Estimated by a model fitted to DFT

## Al (110) (Fm-3m) on top of LaTe (100) (Fm-3m)
ML-r2SCAN+rVV10 results
work of separation per unit area: 1.06 J/m2